Approximate values: calculated results with some random noise added.

Approximate DFT (r2SCAN) predicts the segregation energy from bulk In0.5Al0.5As for C in place of As at the interface of In0.5Al0.5As on In0.5Ga0.5As(001) (0.72×10¹⁴ per cm²) to be about -0.03 eV.
Our approximate DFT (r2SCAN) estimate of the E_seg (from bulk Ge) for C in place of Ge or Si at the interface of Ge on Si(110) (1.59×10¹⁴ per cm²) is about -0.30 eV.
If approximate DFT (r2SCAN) is used for a substitutional In impurity (Ge or Si site) at the Ge-on-Si(110) interface (1.59·10¹⁴ at./cm²), the resulting E_seg (from bulk Ge) is about 0.03 eV.
We report the approximate hybrid DFT (HSE06) segregation energy from bulk GaAs for the copper interstitial at the interface between Al0.25Ga0.75As and the GaAs(001) substrate (1.56·10¹⁴ at./cm²) as about -0.05 eV.
In approximate DFT (r2SCAN), the E_seg (from bulk Ge) associated with the Ge/Si(110) heterojunction with Cu incorporated interstitially at the interface (0.8·10¹⁴ at./cm²) (remark: another sort of site lies lower) is about -0.30 eV.
For Ge in place of Al or Ga at the interface of Al0.25Ga0.75As on GaAs(001) (1.56×10¹⁴ per cm²), we find the approximate DFT (r2SCAN) segregation energy from bulk Al0.25Ga0.75As to be -0.03 eV.
The predicted segregation energy from bulk Si0.5Ge0.5 for lead occupying Ge or Si lattice sites at the interface of Si0.5Ge0.5 on (110)-oriented silicon (0.6·10¹⁴ at./cm²) (remark: the alloy is an ordered stand-in), using approximate DFT (r2SCAN), is about 0.04 eV.
Q: What is the approximate DFT (r2SCAN) segregation energy from bulk Si0.75Ge0.25 for carbon occupying Ge or Si lattice sites at the interface of Si0.75Ge0.25 on (110)-oriented silicon (0.6·10¹⁴ at./cm²) (remark: the alloy is an ordered stand-in)? A: about -0.1 eV.
If you need the E_seg (from bulk Si) for Sn in place of Ge or Si at the interface of Ge on Si(001) (1.69×10¹⁴ per cm²), approximate DFT (r2SCAN) gives about -0.18 eV.
